| Crystal | Symmetry | Theory | Result |
|---|---|---|---|
| manganese in titanium at 600 K | - | ML-r²SCAN | GB segregation free energy -0.17 eV |
| ZnSe(110) on ZrS3(001) | - | ML-r2SCAN+rVV10 with HSE06 band edges | ΔE_v (ZnSe relative to ZrS3) 0.61 eV |
| Cr6InSe4S4 | P1, No. 1 | ML-r²SCAN | heat of formation -0.81 eV atom⁻¹ |
| PdCo6In6Y | P4/nmm, No. 129 | ML-r²SCAN | K_0 108 GPa |